Compound	Symmetry	Theory	Remark	Result
HfGe2Au2Se4O16	P2_12_12_1	ML-DFT (r2SCAN)	-	estimated band gap 2.6 eV
TiP on an AlAs(001) substrate	-	ML-DFT (r2SCAN)	-	interface energy 1.3 J/m²
PtSn4 on a 3C-SiC(001) substrate	-	ML-DFT (r2SCAN)	-	interface energy 1.4 J/m²
Te2O5(001) [P2_1] contacted by ScGe(111) [Cmcm]	-	ML-r2SCAN+rVV10 with HSE06 band edges	this method failed a lab check	electron barrier 0.5 eV